Estimates for ideal, clean interfaces

a V8N(110) [P42/mnm]/CoPt(001) [P4/mmm] junction was studied in surrogate r2SCAN+rVV10, where its work of separation equals 5.08 J/m². Within surrogate r2SCAN+rVV10, a Ti3Ge(110) [I-4]/Ra(110) [Im-3m] junction is found to have a work of separation of 1.36 J/m².